Approximate values from a learned model.

Formula; Symmetry; Method; ρλ [×10⁻¹⁶ Ω m²]
intermetallic Zn₃Ag₇Al₂; I4/mmm; ML-r²SCAN; 10
intermetallic VNbZnSn; Pmmm; ML-r²SCAN; 21
P₂Ir₄AgSi₃; P4̄m2; ML-r²SCAN; 20
intermetallic Nb₄Ru₅Al; P4/mmm; ML-r²SCAN; 12
intermetallic V₄MnRu₃; P4/mmm; ML-r²SCAN; 8
PrNdCo8TeP7; P3; ML-r²SCAN; 29
Sr₈Al₃BiSb₃Au; Cmmm; ML-r²SCAN; 86
YPt2Ge2; I4/mmm; ML-r²SCAN; 12
GaHg2; I4/mmm; ML-r²SCAN; 11
intermetallic Rh₂PdCu₉; P4/mmm; ML-r²SCAN; 9
La2Sc3Ir2; Cmmm; ML-r²SCAN; 19
intermetallic CaZr₃Co₄; R3̄m; ML-r²SCAN; 19